Estimated by a model fitted to DFT

Within estimated r2SCAN+rVV10, Pnma BeAl2O4(010) on Pm-3m CsHgF3(100) is found to have a work of separation of 2.3 J/m^2. I41/amd YSi2(103) on F-43m ZnSe(110) was studied in estimated r2SCAN+rVV10 (remark: this method failed a lab check: work of separation), where its work of separation equals 0.56 J/m^2. SnSe(010) [Cmcm] deposited on orthorhombic InOF(101) was studied in estimated r2SCAN+rVV10, where its work of separation equals 0.52 J/m^2. hexagonal ScB₂(101̄1) deposited on tetragonal Na₂HgO₂(110) was studied in estimated r2SCAN+rVV10 (remark: this method failed a lab check: work of separation), where its work of separation equals 3.56 J/m^2. Within estimated r2SCAN+rVV10, P-3m1 PtTe2(0001) on Fm-3m Rh(100) is found to have a work of separation of 2.36 J/m^2. Within estimated r2SCAN+rVV10, trigonal V₆C₅(0001) deposited on hexagonal ThIr₅(101̄0) is found to have a work of separation of 4.78 J/m^2. Pm-3m LuPd(110) on C2/c Nb2O5(111) was studied in estimated r2SCAN+rVV10 (remark: this method failed a lab check: work of separation), where its work of separation equals 2.49 J/m^2. Within estimated r2SCAN+rVV10, hexagonal Re(0001) deposited on cubic Ti₃AlN(110) is found to have a work of separation of 4.68 J/m^2.